BaSc3Se4 in Cmmm, No. 65 | ML-r²SCAN+rVV10 | plasma frequency ωp 3.94 eV
Pu5Se2S6 in I4/mcm, No. 140 | ML-r²SCAN+rVV10 | plasma frequency ωp 0.68 eV
Mg2AgGe in P4/mmm, No. 123 | ML-r2SCAN | plasma frequency ωp 8.10 eV
MgTiMn4AlGa in Cmmm | ML-r2SCAN | plasma frequency ωp 3.24 eV